- LaBiS3 [P2_1/m]: ML-HSE06 hybrid DFT clamped-ion dielectric permittivity ε(∞) 9
- Al3GaLa3 [C2/m]: ML-r2SCAN meta-GGA Drude plasma frequency 1.9 eV
- ScSiTe3 [P-31m], antimony on the tellurium site (Sb_Te), at the allowed chemical potentials that minimize its formation energy: ML-r2SCAN+rVV10 with HSE06 band edges (remark: further charges may be stable) formation energy with the Fermi level at midgap 1.5 eV
- Co5SbP6O24 [R3]: ML-r2SCAN+U formation energy from the elements -2.0 eV/atom
- HfLiRbO3 [Cmcm]: ML-r2SCAN meta-GGA estimated energy band gap 4.8 eV
- In2Si2P2SeS [I-42d], (110) surface plane: ML-RPBE RPBE ΔE_ads(*H) -0.1 eV
- ULaCa2O6 [P3m1], oxygen self-interstitial (O_i): ML-r2SCAN with HSE06 band edges (remark: further charges may be stable) trap level E_t − E_v (0/+) 0.7 eV
- In2BeSc2Ge7N14 [P-4]: ML-r2SCAN meta-GGA formation energy from the elements -0.5 eV/atom
- WB2 on BP(110): ML-r2SCAN meta-GGA areal energy density of the interface 2.4 J/m²
- titanium orthosilicate (TiSiO4) [Cmmm], neutral silicon vacancy (V_Si), at the Si-rich extreme: ML-r2SCAN meta-GGA defect formation energy 12.8 eV
- melt-quenched amorphous AlSiPOxNy (Al:Si:P = 61:21:18, O:N = 41:59): ML-r2SCAN meta-GGA (remark: a learned potential made the glass) static dielectric constant 9
- 1L MoSSe (Se side down) in contact with gold(111): ML-r2SCAN+rVV10 W_ad (unrelaxed) 0.6 J/m²
- tetragonal V8N(100)/cubic strontium sulfide (100) contact: ML-r2SCAN+rVV10 with HSE06 band edges (remark: this method failed a lab check) n-type barrier height 0.2 eV
- amorphous Al67Mg16Zr12Si5 oxide: ML-r2SCAN+rVV10 (remark: a learned potential made the glass) density (d) 3.4 g/cc
- amorphous Si76B14Li10 oxide: ML-r2SCAN+rVV10 (remark: a learned potential made the glass) formation energy per atom (E_form) -2.9 eV/atom
- rutile-type iridium oxide (110)/trigonal hafnium disulfide (0001) interface, lattice match 2: ML-r2SCAN+rVV10 (remark: this method failed a lab check) work per unit area to separate the interface into two free surfaces 0.4 J/m²